Formula  Space group  System  Functional  Remark  Result
amorphous indium-arsenic-selenium (3 at.% In, 39 at.% As and 58 at.% Se)  -  -  ML-r²SCAN  a learned potential made the glass  ε(0) 12.2
amorphous Ga32.1Sn6.6O61.3  -  -  ML-r²SCAN  a learned potential made the glass  ε(0) 12.0
Ba2Se3S8  C2/m  -  ML-r2SCAN+rVV10  -  estimated E_g 1.38 eV
GeS6SbSe  I-4  for T = 300 K  ML-r2SCAN+rVV10  -  κ_L (isotopically pure) 0.95 W/(m K)
As4CdGa4S  R3m  antisite As on the S sublattice  ML-r2SCAN with HSE06 band edges  further charges may be stable  transition level ε(0/-1) measured from the VBM 0.05 eV
MoNiO4  P2/c  -  ML-r2SCAN+rVV10  -  estimated E_g 1.75 eV
N6Y5  P63/mcm  -  ML-r²SCAN  -  α_V/3 at 300 K 9.2 10⁻⁶/K
Mo4O27PbRe4  P2/m  -  ML-r2SCAN+rVV10  -  effective hole mass 4.3 m_0
Ga2GeLi2S6  Cc  -  ML-r²SCAN  -  electron effective mass 0.93 m_0
Mo  Im-3m  dilute In solute  ML-r²SCAN  -  solution energy relative to the elemental solute 0.84 eV
Zr8Zn8Fe3Cu3Au2  R-3m  -  ML-r²SCAN  -  B_0 124 GPa
zircon-type O4VYb(100)  -  from the bulk band edges  ML-HSE  -  IP 9.03 eV
Zn0.8125Cd0.1875S0.625Se0.375/AlAs heterojunction on GaAs(110)  -  -  ML-HSE06 + spin-orbit coupling  this method failed a lab check  valence-band offset (first layer minus the second layer) -0.82 eV
LuPr2Ru4W(01-12)  R-3m  -  ML-r²SCAN  -  work function 2.91 eV
orthorhombic PdSi(111) on top of tetragonal Nb3Si2(100)  -  -  ML-r2SCAN+rVV10  this method failed a lab check  ideal work of separation 3.75 J/m2
AuSn3Sr3  C2/m  -  ML-r²SCAN  -  B_0 42.2 GPa
amorphous Si19.5Y9B4Al3.6O63.9  -  -  ML-r2SCAN+rVV10  a learned potential made the glass  elastic modulus (E) 77 GPa
film of NiAl(110) on V-terminated VB2(0001) (aluminium diboride structure)  -  -  ML-r2SCAN+rVV10  this method failed a lab check  ideal work of separation 4.45 J/m2
tetragonal CuMnAs(001) on top of cubic Mg2Sn(110)  -  -  ML-r2SCAN+rVV10  this method failed a lab check  ideal work of separation 2.05 J/m2
LaO6SbTi(0001)  P312  -  ML-RPBE  -  O adsorption energy (RPBE) 3.13 eV
Mn2FeAl4Sb  I4/mmm  (101) surface  ML-RPBE  -  O adsorption energy (RPBE) -1.14 eV
Al6Zr(100)  P4/mmm  -  ML-r²SCAN  -  work function 4.20 eV
Sr0.5Ca0.5HfO3/AgNbO3 heterojunction on CaTi0.75Ge0.25O3(001)  -  -  an ML model of a dielectric-dependent hybrid + spin-orbit coupling  this method failed a lab check  conduction-band offset (second layer minus the first layer) -3.00 eV
Re(0001) on HfO2(101) (tetragonal zirconia structure)  -  -  ML-r2SCAN+rVV10  this method failed a lab check  ideal work of separation 1.54 J/m2
amorphous Ta47Au39Te14  -  -  ML-r²SCAN  a learned potential made the glass  formation energy per atom 0.00 eV atom⁻¹
HgK2Se4Zr  I-42m  -  ML-HSEsol  -  static relative permittivity 10.7
body-centered cubic Li(100) on top of orthorhombic PtSi(011)  -  -  ML-r2SCAN+rVV10  this method failed a lab check  ideal work of separation 2.37 J/m2
In0.375Ga0.625As0.3125Sb0.6875/In0.5Al0.375Ga0.125As heterojunction on GaSb(110)  -  -  ML-HSE06 + spin-orbit coupling  this method failed a lab check  conduction-band offset (second layer minus the first layer) -0.25 eV
AlIn7Mg24Nb7V  Pm-3m  -  ML-r²SCAN  -  formation energy from the elements -0.03 eV atom⁻¹
Ga2NiO6Ti  P21/c  neutral Ti vacancy, titanium chemical potential at its upper limit  ML-r2SCAN+U  -  energy of formation 14.03 eV
FeMn2MoO6(0001)  R3  -  ML-r2SCAN+U  -  IP 4.39 eV
AcBi2BrO4  P4/mmm  antisite Bi on the Ac sublattice  ML-DD-RSH-CAM  further charges may be stable  transition level ε(+1/0) measured from the VBM 0.80 eV